Estimates, from a fitted model

For each compound: ML-estimated Young's modulus E [GPa]; ML-estimated atomic volume Ω [Å³ per atom]
ZrCo0.9Ce0.1 | 110 17.11
HoGa0.2Al0.8Ge | 120 19.93
Ca6Pr2Sn3O15 | 170 13.72
Ti6V4C7B3 | 410 10.07
Yb6Cu23 | 100 15.11
CrNiRh | 250 12.54
Ce3Ni2B2Te3 | 90 21.6
LiF6IC2 | 15 15.37
P0.8Fe5.9408Ru0.3792W0.88 | 240 12.01
TiNbAl0.5Ni0.5C | 280 13.12
Ta2AuC | 240 14.37
BaCs2SnS4 | 25 33.5
Lu0.1Sc0.9 | 77 25.3
TaPSc2O8 | 210 11.22
Sm2Sc2SrSe7 | 80 25.2
B2AlRu2 | 310 10.48